According to ML-HSE06, the (10-11) surface plane of rhombohedral CoO6Sr3Y (space group R-3c, No. 167) (from the bulk band edges) has an E_vac − E_VBM of 5.22 eV.
According to ML-HSE06 on a learned potential's paths, Bi migration by the interstitial mechanism in BiSc3Te2 (space group Immm) (charge: 2, path: the easiest) has a barrier height for migration of 0.44 eV.